Crystal	Symmetry	Theory	Surface energy [J/m²]
(100)-oriented tetragonal Rh2InGa2 surface	P4/mbm, #127	ML-r2SCAN	1.19